Estimates from a network trained on simulations (not calculations).

ML-r2SCAN run on MgAu/ZnTe(001) Schottky contact finished: γ_int = 0.37 J/m^2
ML-r2SCAN run on CaAg/InP(100) Schottky contact finished: γ_int = -1.11 J/m^2
ML-r2SCAN run on YGe/4H-SiC(0001) Schottky contact finished: γ_int = 1.86 J/m^2
ML-r2SCAN run on Ti3Sb/β-Ga2O3(100) Schottky contact finished: γ_int = -3.35 J/m^2
ML-r2SCAN run on WIr3/AlGaN2(10-10) Schottky contact finished: γ_int = 2.69 J/m^2
ML-r2SCAN run on Ta2Si/InAlAs2(001) Schottky contact finished: γ_int = 1.25 J/m^2
ML-r2SCAN run on Ta2C on CdZnTe2(110) finished: γ_int = 1.49 J/m^2
ML-r2SCAN run on Zr3In on CdS(10-10) finished: γ_int = -0.99 J/m^2